Estimated by a model fitted to DFT

When I41md NbP(001) on P42/mnm MoO2(100) is calculated with ML-estimated r²SCAN+rVV10, the ideal work of separation is 3.01 J m⁻². When NbAu2(10-11) [P6/mmm] grown on LuIr2(100) [Fd-3m] is calculated with ML-estimated r²SCAN+rVV10, the ideal work of separation is 3.66 J m⁻². When Pm-3n Nb3Pt(100) on Im-3m Mo(110) is calculated with ML-estimated r²SCAN+rVV10, the ideal work of separation is 5.01 J m⁻². When Pd5B2(100) [C2/c] grown on TiO2(100) [P42/mnm] is calculated with ML-estimated r²SCAN+rVV10 (remark: this method failed a lab check: work of separation), the ideal work of separation is 1.08 J m⁻². When CaSnO3(010) [Pnma] grown on CaHI(001) [P4/nmm] is calculated with ML-estimated r²SCAN+rVV10, the ideal work of separation is 0.36 J m⁻². We ran ML-estimated r²SCAN+rVV10 on CdSnAs2(110) [I-42d] grown on AgInSe2(110) [I-42d] and found that its ideal work of separation is 1.07 J m⁻². When YNiSb(110) [F-43m] grown on CuAlS2(110) [I-42d] is calculated with ML-estimated r²SCAN+rVV10, the ideal work of separation is 1.15 J m⁻². We ran ML-estimated r²SCAN+rVV10 on Fd-3m MgAl2O4(110) on Pnma GdScO3(100) and found that its ideal work of separation is 3.05 J m⁻². When SmRh(100) [Pm-3m] grown on LaOF(101) [P4/nmm] is calculated with ML-estimated r²SCAN+rVV10 (remark: this method failed a lab check: work of separation), the ideal work of separation is 1.36 J m⁻². We ran ML-estimated r²SCAN+rVV10 on TaAs2(20-1) [C2/m] grown on Na2Te(111) [Fm-3m] (remark: this method failed a lab check: work of separation) and found that its ideal work of separation is 0.43 J m⁻². We ran ML-estimated r²SCAN+rVV10 on SnO2(100) [P42/mnm] grown on KLaO2(0001) [R-3m] and found that its ideal work of separation is 0.58 J m⁻². When P-6m2 NbN(10-10) on P-3m1 CaMg2N2(10-11) is calculated with ML-estimated r²SCAN+rVV10 (remark: this method failed a lab check: work of separation), the ideal work of separation is 0.99 J m⁻². When Ta2Si(211) [I4/mcm] grown on TiC(100) [Fm-3m] is calculated with ML-estimated r²SCAN+rVV10, the ideal work of separation is 3.21 J m⁻². When I4/mmm Na4OI2(001) on F-43m GaSb(110) is calculated with ML-estimated r²SCAN+rVV10, the ideal work of separation is 0.18 J m⁻². When Pmmn CuTe(001) on Fm-3m DyH2(111) is calculated with ML-estimated r²SCAN+rVV10, the ideal work of separation is 1.18 J m⁻². We ran ML-estimated r²SCAN+rVV10 on Pm-3m ThRh3(110) on Fd-3m C(110) (remark: this method failed a lab check: work of separation) and found that its ideal work of separation is 4.73 J m⁻². When BeO(10-10) [P63mc] grown on MgCN2(01-12) [R-3m] is calculated with ML-estimated r²SCAN+rVV10, the ideal work of separation is 0.52 J m⁻². When I4/mmm Ca4Sb2O(001) on I4/mmm CaO2(001) is calculated with ML-estimated r²SCAN+rVV10, the ideal work of separation is 0.74 J m⁻². When ErSb(100) [Fm-3m] grown on WC(10-10) [P-6m2] is calculated with ML-estimated r²SCAN+rVV10, the ideal work of separation is 2.08 J m⁻². We ran ML-estimated r²SCAN+rVV10 on P63/mcm Sc5Si3(0001) on Fm-3m CaS(100) (remark: this method failed a lab check: work of separation) and found that its ideal work of separation is 1.05 J m⁻². We ran ML-estimated r²SCAN+rVV10 on TiRe(111) [Pm-3m] grown on GeSe(001) [Pnma] (remark: this method failed a lab check: work of separation) and found that its ideal work of separation is 2.86 J m⁻². When Li3Sb(111) [Fm-3m] grown on AlAs(111)A [F-43m] is calculated with ML-estimated r²SCAN+rVV10, the ideal work of separation is 1.1 J m⁻². We ran ML-estimated r²SCAN+rVV10 on PdSi(101) [Pnma] grown on Fe(100) [Im-3m] and found that its ideal work of separation is 3.43 J m⁻². When Pnma CuSbS2(100) on C2/m AlNbO4(20-1) is calculated with ML-estimated r²SCAN+rVV10, the ideal work of separation is 0.48 J m⁻². We ran ML-estimated r²SCAN+rVV10 on ScSb(100) [Fm-3m] grown on VTc(100) [Pm-3m] and found that its ideal work of separation is 4.12 J m⁻². When ZnAs(001) [Pbca] grown on GaP(100) [F-43m] is calculated with ML-estimated r²SCAN+rVV10, the ideal work of separation is 0.99 J m⁻². When V3B2(201) [P4/mbm] grown on Cu(110) [Fm-3m] is calculated with ML-estimated r²SCAN+rVV10, the ideal work of separation is 3.87 J m⁻². When NiMnSb(110) [F-43m] grown on PdCoO2(01-15) [R-3m] is calculated with ML-estimated r²SCAN+rVV10, the ideal work of separation is 2.72 J m⁻². We ran ML-estimated r²SCAN+rVV10 on CoPt(001) [P4/mmm] grown on AuI(001) [P42/ncm] (remark: this method failed a lab check: work of separation) and found that its ideal work of separation is 0.9 J m⁻². When V(110) [Im-3m] grown on MgCu2(100) [Fd-3m] is calculated with ML-estimated r²SCAN+rVV10, the ideal work of separation is 3.59 J m⁻². When Nb2Se3(10-1) [P21/m] grown on BaHI(001) [P4/nmm] is calculated with ML-estimated r²SCAN+rVV10 (remark: this method failed a lab check: work of separation), the ideal work of separation is 0.26 J m⁻². We ran ML-estimated r²SCAN+rVV10 on K3P(10-10) [P63/mmc] grown on YScO3(110) [Pnma] and found that its ideal work of separation is 1.03 J m⁻².